Learned estimates of DFT results for known or invented materials.

At the ML-r²SCAN+rVV10 level, bilayer TiCl3 (group 151) (remark: this method failed a lab check) shows a work of separation of 0.187 J/m².
According to ML-r²SCAN+rVV10, CrCu$_2$S$_4$ in bilayer form (remark: this method failed a lab check) has a work of separation of 0.321 J/m².
At the ML-r²SCAN+rVV10 level, TaNiS$_4$ in bilayer form (remark: this method failed a lab check) shows a work of separation of 0.342 J/m².
According to ML-r²SCAN+rVV10, HfTeO in bilayer form (remark: this method failed a lab check) has a work of separation of 0.320 J/m².
At the ML-r²SCAN+rVV10 level, TaS$_2$Br$_2$ in bilayer form (remark: this method failed a lab check) shows a work of separation of 0.224 J/m².
According to ML-r²SCAN+rVV10, bilayer CaHBr (remark: this method failed a lab check) has a work of separation of 0.278 J/m².
According to ML-r²SCAN+rVV10, CoSb$_2$O$_3$Br$_2$ in bilayer form (remark: this method failed a lab check) has a work of separation of 0.251 J/m².
At the ML-r²SCAN+rVV10 level, bilayer MgISe3 (remark: this method failed a lab check) shows a work of separation of 0.260 J/m².
At the ML-r²SCAN+rVV10 level, TaNi$_2$Se$_3$ in bilayer form (remark: this method failed a lab check) shows a work of separation of 0.343 J/m².
According to ML-r²SCAN+rVV10, bilayer Ir2Te5 (group 15) (remark: this method failed a lab check) has a work of separation of 0.698 J/m².
According to ML-r²SCAN+rVV10, InGeSe$_3$ in bilayer form (remark: this method failed a lab check) has a work of separation of 0.256 J/m².
According to ML-r²SCAN+rVV10, V$_2$I$_2$O$_7$F$_2$ in bilayer form (remark: this method failed a lab check) has a work of separation of 0.746 J/m².
According to ML-r²SCAN+rVV10, FeI$_2$ in bilayer form (remark: this method failed a lab check) has a work of separation of 0.216 J/m².
At the ML-r²SCAN+rVV10 level, CuC$_3$NH$_4$I in bilayer form (remark: this method failed a lab check) shows a work of separation of 0.224 J/m².
At the ML-r²SCAN+rVV10 level, bilayer BaCl2F12 (remark: this method failed a lab check) shows a work of separation of 0.257 J/m².
According to ML-r²SCAN+rVV10, bilayer As2I3 (remark: this method failed a lab check) has a work of separation of 0.227 J/m².
According to ML-r²SCAN+rVV10, Pt$_2$SbTe$_2$ in bilayer form (remark: this method failed a lab check) has a work of separation of 0.559 J/m².
According to ML-r²SCAN+rVV10, AuTeBr in bilayer form (remark: this method failed a lab check) has a work of separation of 0.265 J/m².
According to ML-r²SCAN+rVV10, Mg$_3$Si$_4$O$_{10}$(OH)$_2$ in bilayer form (remark: this method failed a lab check) has a work of separation of 0.247 J/m².
According to ML-r²SCAN+rVV10, RbB(OH)$_4$ in bilayer form (remark: this method failed a lab check) has a work of separation of 0.489 J/m².
At the ML-r²SCAN+rVV10 level, CdPSe$_3$ in bilayer form (remark: this method failed a lab check) shows a work of separation of 0.249 J/m².
According to ML-r²SCAN+rVV10, LiLuI$_4$O$_{12}$ in bilayer form (remark: this method failed a lab check) has a work of separation of 0.677 J/m².
According to ML-r²SCAN+rVV10, MnI$_2$ in bilayer form (remark: this method failed a lab check) has a work of separation of 0.198 J/m².
At the ML-r²SCAN+rVV10 level, CrPS$_3$ in bilayer form (remark: this method failed a lab check) shows a work of separation of 0.270 J/m².